Properties predicted by machine learning for materials that may not exist (not simulated directly):

When fcc Cu(111) covered by trigonal GaPO4(0001), lattice match 4 is calculated with ML-r²SCAN+rVV10 (remark: this method failed a lab check), the work per unit area to separate the interface into two free surfaces is 1.72 J/m2.
When Pnma ThS2(011) on R-3m CdCN2(11-20) is calculated with ML-r²SCAN+rVV10 (remark: this method failed a lab check), the work per unit area to separate the interface into two free surfaces is 0.87 J/m2.
We ran ML-r²SCAN+rVV10 on rhombohedral NaInS2(10-14) covered by tetragonal SrO2(001) (remark: this method failed a lab check) and found that its work per unit area to separate the interface into two free surfaces is 0.47 J/m2.
We ran ML-r²SCAN+rVV10 on tetragonal ZnSnAs2(110) covered by rhombohedral NaLuS2(10-14) (remark: this method failed a lab check) and found that its work per unit area to separate the interface into two free surfaces is 0.56 J/m2.
When Pnma Sr3SiO(010) on Pmc21 InGaN2(010) [wurtzite (10-10)] is calculated with ML-r²SCAN+rVV10 (remark: this method failed a lab check), the work per unit area to separate the interface into two free surfaces is 1.74 J/m2.
We ran ML-r²SCAN+rVV10 on CaCu5-type ThIr5(10-10) covered by monoclinic TaTe2(20-1) (remark: this method failed a lab check) and found that its work per unit area to separate the interface into two free surfaces is 1.69 J/m2.
When hexagonal MoS2(0001) covered by fcc Cu(100) is calculated with ML-r²SCAN+rVV10 (remark: this method failed a lab check), the work per unit area to separate the interface into two free surfaces is 1.06 J/m2.
We ran ML-r²SCAN+rVV10 on cuprite Cu2O(111) covered by bcc K(110), lattice match 2 (remark: this method failed a lab check) and found that its work per unit area to separate the interface into two free surfaces is 1.13 J/m2.
We ran ML-r²SCAN+rVV10 on rhombohedral Al2O3(01-12) covered by antifluorite Na2Te(111), lattice match 2 (remark: this method failed a lab check) and found that its work per unit area to separate the interface into two free surfaces is 0.56 J/m2.
When orthorhombic BiF3(100) covered by orthorhombic Bi2S3(100) is calculated with ML-r²SCAN+rVV10 (remark: this method failed a lab check), the work per unit area to separate the interface into two free surfaces is 0.41 J/m2.
When tetragonal AlGaAs2(112) [zincblende (110)] covered by fcc Co(100), lattice match 4 is calculated with ML-r²SCAN+rVV10 (remark: this method failed a lab check), the work per unit area to separate the interface into two free surfaces is 2.20 J/m2.
When tetragonal Ca4As2O(001) covered by tetragonal AgAuF4(110) is calculated with ML-r²SCAN+rVV10 (remark: this method failed a lab check), the work per unit area to separate the interface into two free surfaces is 2.22 J/m2.
When cubic CoSi2(110) covered by marcasite-type NiSb2(010) is calculated with ML-r²SCAN+rVV10 (remark: this method failed a lab check), the work per unit area to separate the interface into two free surfaces is 1.86 J/m2.
When cubic In2O3(100) covered by cubic YN(100), lattice match 2 is calculated with ML-r²SCAN+rVV10 (remark: this method failed a lab check), the work per unit area to separate the interface into two free surfaces is 1.64 J/m2.
We ran ML-r²SCAN+rVV10 on Fd-3m LaRu2(111) on I41/amd Mo2N(001) (remark: this method failed a lab check) and found that its work per unit area to separate the interface into two free surfaces is 2.96 J/m2.
When orthorhombic MoO3(100) covered by fcc Pb(111) is calculated with ML-r²SCAN+rVV10 (remark: this method failed a lab check), the work per unit area to separate the interface into two free surfaces is 0.72 J/m2.
When tetragonal LuPO4(100) covered by cubic SrPd2(111) is calculated with ML-r²SCAN+rVV10 (remark: this method failed a lab check), the work per unit area to separate the interface into two free surfaces is 1.04 J/m2.
When B20 PdGa(100) covered by hexagonal GaS(0001) is calculated with ML-r²SCAN+rVV10 (remark: this method failed a lab check), the work per unit area to separate the interface into two free surfaces is 0.47 J/m2.
When tetragonal HgCdTe2(100) [zincblende (110)] covered by cubic NaF(100) is calculated with ML-r²SCAN+rVV10 (remark: this method failed a lab check), the work per unit area to separate the interface into two free surfaces is 0.17 J/m2.
We ran ML-r²SCAN+rVV10 on cubic ZnS(110) covered by cubic NbC(100) (remark: this method failed a lab check) and found that its work per unit area to separate the interface into two free surfaces is 0.67 J/m2.
We ran ML-r²SCAN+rVV10 on orthorhombic Sb2S3(101) covered by cubic RuAl(100) (remark: this method failed a lab check) and found that its work per unit area to separate the interface into two free surfaces is 3.48 J/m2.
When cubic MgAl2O4(110) covered by orthorhombic NiSi(001) is calculated with ML-r²SCAN+rVV10 (remark: this method failed a lab check), the work per unit area to separate the interface into two free surfaces is 1.68 J/m2.
We ran ML-r²SCAN+rVV10 on pyrochlore La2Zr2O7(110) covered by orthorhombic perovskite NaMgF3(001) (remark: this method failed a lab check) and found that its work per unit area to separate the interface into two free surfaces is 0.69 J/m2.
When Fd-3m La2Hf2O7(110) on P63/mmc Na3As(10-10), fit 2 is calculated with ML-r²SCAN+rVV10 (remark: this method failed a lab check), the work per unit area to separate the interface into two free surfaces is 0.66 J/m2.
We ran ML-r²SCAN+rVV10 on I4/m Nb5Se4(100) on Fm-3m SnTe(100), fit 2 (remark: this method failed a lab check) and found that its work per unit area to separate the interface into two free surfaces is 0.39 J/m2.
We ran ML-r²SCAN+rVV10 on rock-salt MgO(100) covered by orthorhombic RuGa2(001) (remark: this method failed a lab check) and found that its work per unit area to separate the interface into two free surfaces is 0.78 J/m2.
We ran ML-r²SCAN+rVV10 on marcasite-type OsSb2(010) covered by γ-AgI(111)A (remark: this method failed a lab check) and found that its work per unit area to separate the interface into two free surfaces is 0.64 J/m2.
We ran ML-r²SCAN+rVV10 on P6/mmm SrPd5(10-10) on F-43m CdS(110) (remark: this method failed a lab check) and found that its work per unit area to separate the interface into two free surfaces is 1.77 J/m2.
We ran ML-r²SCAN+rVV10 on I41/amd TiO2(112) on Pna21 MgGeN2(010) (remark: this method failed a lab check) and found that its work per unit area to separate the interface into two free surfaces is 2.25 J/m2.
When cubic CuI(100) covered by cubic SrZrO3(100) is calculated with ML-r²SCAN+rVV10 (remark: this method failed a lab check), the work per unit area to separate the interface into two free surfaces is 0.79 J/m2.
We ran ML-r²SCAN+rVV10 on Fm-3m Cu(100) on I-42m Cu2CdSnTe4(001) (remark: this method failed a lab check) and found that its work per unit area to separate the interface into two free surfaces is 1.39 J/m2.
We ran ML-r²SCAN+rVV10 on cubic LaZn(111) covered by body-centered tetragonal In(101) (remark: this method failed a lab check) and found that its work per unit area to separate the interface into two free surfaces is 2.00 J/m2.